Rough figures, taken from calculations and perturbed at random.

Going by approximate PBE0, the transition level above valence band (+3/+2) for a C dopant on an O site neighboring a Ga dopant on a Zr site in m-zirconium(IV) oxide should be 3.64 eV.
We report the approximate HSE transition level above valence band (0/-1) for a Li dopant on a Ga site in hexagonal gallium mononitride as 0.80 eV.
Note that the approximate r2SCAN (VASP, relaxed) shift of the electron barrier for the C-doped a-Ni$_{0.50}$Ge$_{0.50}$/Ge contact (sample 3, dopant on Ge site 1 in the film, coordination 3 Ni + 2 Ge) is 0.0 eV.
Estimated binding energy (positive if they attract) (C_N(-1) + S_N(+1) → C_N–S_N(0)) for a C dopant on a N site neighboring a S dopant on a N site in wurtzite aluminium nitride (approximate PBE0): 0.9 eV.
